# A fitted model's guesses for real and hypothetical materials (not calculations)

According to ML-r2SCAN with HSE06's shift, a-S<sub>42</sub>Sb<sub>10</sub>Si<sub>13</sub>Te<sub>35</sub> (remark: a learned potential made the glass; this method failed a lab check) has a predicted Tauc optical gap of 0.90 eV.
At the ML-r2SCAN on a learned potential's paths level, vacancy-mediated niobium self-diffusion in Nb<sub>2</sub>SeS<sub>2</sub> (P1, triclinic) (ion charge: 3, path: the easiest) shows a migration energy barrier of 2.30 eV.
According to ML-r2SCAN+U, CdVSF<sub>5</sub> (P-1, triclinic) has a hole effective mass of 5.4 mₑ.
According to ML-r2SCAN+rVV10, the (10-12) surface of Hf2CSe (P63/mmc) has a surface energy per unit area of 2.20 J/m2.
According to ML-r2SCAN+rVV10, CdSi<sub>2</sub>Mn<sub>6</sub> (C2/m, monoclinic) has a formation energy of -0.13 eV/atom.
According to ML-r2SCAN+rVV10 with HSE06 band edges, SrMg<sub>2</sub>Bi<sub>2</sub>(0001) deposited on trigonal silica(01-11) has a valence band offset (film relative to the substrate) of 5.31 eV.
At the ML-r2SCAN+rVV10 level, Ga(HCl2)Cl2 (P21/c) shows a predicted band gap of 5.14 eV.
At the ML-r2SCANh level, CsSrAsO<sub>3</sub> (P2<sub>1</sub>/c, monoclinic) shows a predicted band gap of 4.88 eV.
According to ML-DFT-r2SCAN, HoWB<sub>4</sub> (Pbam, orthorhombic) (remark: without LO-TO splitting) has a highest-frequency Γ mode without LO–TO splitting of 884 1/cm.
At the ML-DFT-r2SCAN level, Ba<sub>3</sub>Pt/hafnium silicate (remark: a learned potential made the glass; this method failed a lab check) shows a gate electrode EWF of 3.62 eV.
According to ML-DFT-r2SCAN, FePt<sub>9</sub>Sb<sub>2</sub> (P4/mmm, tetragonal) has a bare plasma frequency ω<sub>pl</sub> of 2.47 eV.
At the ML-DFT-r2SCAN level, Sc<sub>2</sub>Pt<sub>3</sub>Ga<sub>2</sub> (Pbam, orthorhombic) shows a bare plasma frequency ω<sub>pl</sub> of 2.91 eV.
At the ML-DFT-r2SCAN level, a (0001) slab of Ca<sub>3</sub>Hf<sub>6</sub>Sc<sub>2</sub>N<sub>11</sub> (P6<sub>3</sub>/mmc, hexagonal) shows a meta-GGA (r2SCAN) adsorption energy for *H of -0.93 eV.
At the ML model of a dielectric-dependent hybrid with spin–orbit coupling level, β-Al<sub>0.75</sub>In<sub>0.5</sub>Ga<sub>0.75</sub>O<sub>3</sub>/β-(Al<sub>0.125</sub>Ga<sub>0.875</sub>)<sub>2</sub>O<sub>3</sub>, pseudomorphic on β-Al<sub>0.5</sub>Ga<sub>1.5</sub>O<sub>3</sub>(−201) (remark: this method failed a lab check) shows a conduction band offset (second layer relative to the first layer) of 0.04 eV.
At the ML-r2SCAN+rVV10 level, Rb<sub>2</sub>CaCd<sub>2</sub>S<sub>4</sub> (C2/m, monoclinic) shows a hole effective mass of 1.34 mₑ.
At the ML-DFT-HSE06 level, Rh<sub>2</sub>CrSi (I4/mmm, tetragonal) shows a predicted band gap of 0.00 eV.